Surrogate-model predictions

TcP3(100) (Pnma) with a Sm(0001) (P63/mmc) overlayer was studied in surrogate r2SCAN+rVV10 (remark: this method failed a lab check: work of separation), where its work of separation equals 3.05 J/m².

Within surrogate r2SCAN+rVV10, HgCdTe2(100) (P-4m2) [zincblende (110)] with a Sr2TiO4(001) (I4/mmm) overlayer is found to have a work of separation of 0.4 J/m².

Within surrogate r2SCAN+rVV10, Cu3Au(100) (Pm-3m) with a Ta(100) (Im-3m) overlayer is found to have a work of separation of 3.97 J/m².

Pd(001)/NbC(001) (rock salt type) was studied in surrogate r2SCAN+rVV10 (remark: this method has passed no lab check, and failed one on pairs that react), where its work of separation equals 3.15 J/m².

Within surrogate r2SCAN+rVV10, Pm-3m LuMg(100) on F-43m ZnTe(110) (remark: this method failed a lab check: work of separation) is found to have a work of separation of 2.05 J/m².

Cmcm BaZnOS(010) on F-43m InP(100) was studied in surrogate r2SCAN+rVV10, where its work of separation equals 0.5 J/m².

Pnma PtSi(011) on Cmcm Pd3S(001) was studied in surrogate r2SCAN+rVV10, where its work of separation equals 2.79 J/m².

Within surrogate r2SCAN+rVV10, LaBO3(101) (Pnma) with an IrF3(01-12) (R-3c) overlayer is found to have a work of separation of 1.62 J/m².

Within surrogate r2SCAN+rVV10, Pb(111) on Pd2Si(10−11) (Fe2P structure) (remark: this method has passed no lab check, and failed one on pairs that react) is found to have a work of separation of 1.63 J/m².

Ima2 Ba2In2O5(100) on I-4m2 KGa3(112) was studied in surrogate r2SCAN+rVV10, where its work of separation equals 2.5 J/m².

InTaO4(110) (P2/c) with a Ta6S(100) (C2/c) overlayer was studied in surrogate r2SCAN+rVV10 (remark: this method failed a lab check: work of separation), where its work of separation equals 2.32 J/m².

I-42m Cu2CdSiTe4(110) on P42/mnm GeO2(100) was studied in surrogate r2SCAN+rVV10, where its work of separation equals 0.42 J/m².

ErSb(100) (Fm-3m) with a MoO2(001) (P42/mnm) overlayer was studied in surrogate r2SCAN+rVV10, where its work of separation equals 1.51 J/m².

NiSi2(111) (Fm-3m) with a PtGe2(101) (Pnnm) overlayer was studied in surrogate r2SCAN+rVV10, where its work of separation equals 2.1 J/m².

Within surrogate r2SCAN+rVV10, La2O2Se(0001) (P-3m1) with a Pt(100) (Fm-3m) overlayer (remark: this method failed a lab check: work of separation) is found to have a work of separation of 1.67 J/m².

Within surrogate r2SCAN+rVV10, Cu(111) (Fm-3m) with a Nb3Pt(110) (Pm-3n) overlayer is found to have a work of separation of 3.7 J/m².

BaZnOS(010) (Cmcm) with an AlB2(0001) (P6/mmm) overlayer was studied in surrogate r2SCAN+rVV10 (remark: this method failed a lab check: work of separation), where its work of separation equals 0.62 J/m².

Within surrogate r2SCAN+rVV10, SrZn2P2(0001) (P-3m1) with an YSi(111) (Cmcm) overlayer (remark: this method failed a lab check: work of separation) is found to have a work of separation of 1.48 J/m².

Ag(100) (Fm-3m) with a NbO(100) (Pm-3m) overlayer was studied in surrogate r2SCAN+rVV10, where its work of separation equals 2.53 J/m².

Within surrogate r2SCAN+rVV10, CoSi2(111) (Fm-3m) with a SrPd2(111) (Fd-3m) overlayer is found to have a work of separation of 2.22 J/m².

Within surrogate r2SCAN+rVV10, RuAs2(101) (Pnnm) with a TaN(100) (Fm-3m) overlayer (remark: this method failed a lab check: work of separation) is found to have a work of separation of 2.7 J/m².

Within surrogate r2SCAN+rVV10, Fd-3m YPt2(110) on I4/mmm TiAl3(112) is found to have a work of separation of 3.41 J/m².

Within surrogate r2SCAN+rVV10, La2O2Te(102) (I4/mmm) with a CoPt(001) (P4/mmm) overlayer (remark: this method failed a lab check: work of separation) is found to have a work of separation of 1.32 J/m².

Ir(001)/Ta-terminated TaN(10−12) (tungsten carbide structure) was studied in surrogate r2SCAN+rVV10 (remark: this method has passed no lab check, and failed one on pairs that react), where its work of separation equals 6.01 J/m².

Cu2GeTe3(010) (Imm2) with an Y3Ge5(011) (Fdd2) overlayer was studied in surrogate r2SCAN+rVV10, where its work of separation equals 1 J/m².

Ir(111) on W5Si3(101) (W5Si3 structure) was studied in surrogate r2SCAN+rVV10 (remark: this method has passed no lab check, and failed one on pairs that react), where its work of separation equals 5.19 J/m².

PdCu3(100) (Pm-3m) with a Ca(100) (Fm-3m) overlayer was studied in surrogate r2SCAN+rVV10, where its work of separation equals 2.45 J/m².

BeS(110) (F-43m) with a LaLuO3(001) (Pnma) overlayer was studied in surrogate r2SCAN+rVV10, where its work of separation equals 1.66 J/m².

Within surrogate r2SCAN+rVV10, CeO2(110) (Fm-3m) with a LuIr2(110) (Fd-3m) overlayer (remark: this method failed a lab check: work of separation) is found to have a work of separation of 2.31 J/m².

Cmce P(010) on Fddd Ag2SO4(011) was studied in surrogate r2SCAN+rVV10, where its work of separation equals 0.74 J/m².

Within surrogate r2SCAN+rVV10, Ag2SeO4(011) (Fddd) with a BaBiO3(111) (C2/m) overlayer is found to have a work of separation of 0.93 J/m².

SrIn2P2(0001) (P63/mmc) with a Ti3Al(10-10) (P63/mmc) overlayer was studied in surrogate r2SCAN+rVV10 (remark: this method failed a lab check: work of separation), where its work of separation equals 2.65 J/m².